PdCd8Al8Mg7Y8 [#8]
functional: ML-DFT (r2SCAN)
universal anisotropy index: 0.45

Sn2Y4K2S11 [#130]
functional: ML-r2SCAN+rVV10
universal anisotropy index: 0.35